Estimated by a model fitted to DFT

1. Ac(110)/Hf3AlN(001) interface: estimated r2SCAN+rVV10 work of separation 2.19 J/m²
2. C40-structured TaSi2(0001)–Sn(100) interface: estimated r2SCAN+rVV10 (remark: this method has passed no lab check, and failed one on pairs that react) work of separation 1.84 J/m²
3. Cs2PtCl6(110)/BaAgSb(10-10) interface: estimated r2SCAN+rVV10 work of separation 0.95 J/m²
4. RhTe(10-10)/orthorhombic SrZrO3(010) interface: estimated r2SCAN+rVV10 (remark: this method failed a lab check: work of separation) work of separation 0.52 J/m²
5. V3Sb(110)/CaAg(010) interface: estimated r2SCAN+rVV10 work of separation 2.1 J/m²
6. Nb(110)/TiAlN2(110) [rock salt (100)] interface: estimated r2SCAN+rVV10 work of separation 2.8 J/m²
7. ZrS3(001)/Sr3GeO(100) interface: estimated r2SCAN+rVV10 work of separation 1.3 J/m²
8. Zr(10-10)/KNdS2(0001) interface: estimated r2SCAN+rVV10 (remark: this method failed a lab check: work of separation) work of separation 0.4 J/m²
9. MoP2(111)/Cs2HgO2(101) interface: estimated r2SCAN+rVV10 (remark: this method failed a lab check: work of separation) work of separation 0.33 J/m²
10. CoPt(101)/PdSb2(111) interface: estimated r2SCAN+rVV10 work of separation 2.48 J/m²
11. P4/nmm CuMnAs(100) on Fm-3m KCl(110): estimated r2SCAN+rVV10 (remark: this method failed a lab check: work of separation) work of separation 0.51 J/m²
12. TiAl3(101)/AlN(10-10) interface: estimated r2SCAN+rVV10 (remark: this method failed a lab check: work of separation) work of separation 2.18 J/m²